| Crystal | Symmetry | Theory | Result |
|---|---|---|---|
| Sr4AsPtS2I2Br3 | P-1 | ML-r²SCAN+SOC | valence spin splitting coefficient α 0.0000 eV Å |
| Sr2Mg4HgSe7 | I4/m | ML-r²SCAN+rVV10 shifted to the HSE06 gap | onset of direct absorption at 1 per μm 2.44 eV |